Wherever a method is named below, the value is a machine-learned estimate of what it would give, not a calculation or measurement. Some random noise has been added.

Next is the first-neighbour pair formed by O substituting for As and the P_As substitutional defect in GaAs, where ML-HSE06 puts the neutral complex binding energy at about -0.3 eV.
In this work, the pair binding energy (neutral charge states, negative if unbound) for an interstitial Pt atom adjacent to the Li interstitial in zinc-blende GaP at the ML-HSE06 level is 1.4 eV.
What does ML-HSE06 give for the pair binding strength (energy by which the neutral pair lies below its separate neutral constituents) of the nearest-neighbour configuration of N on the O sublattice and one C atom in place of a host O atom in Ga2O3 (C2/m)? 0.87 eV.
With the ML-HSE06 functional, the neutral-pair binding energy for the Pt interstitial adjacent to an interstitial Pd atom in fluorite CaF2 works out to 1.5 eV.
The ML-HSE06 prediction for the pairwise binding energy of Sr occupying one W site in the first coordination shell of Zn substituting for W in WSe2 (P63/mmc) (remark: all defects neutral) is 1.07 eV.
In this work, the neutral-pair binding energy for the V_Ga defect directly beside interstitial Au in zinc-blende GaAs at the ML-HSE06 level is about 3.50 eV.
Going by ML-HSE06, the pair stabilization energy (energy saved by combining two neutral defects into a neutral complex) for the first-neighbour pair formed by substitutional In on the Ti site and Ta at an interstitial site in rutile TiO2 should be 3.7 eV.
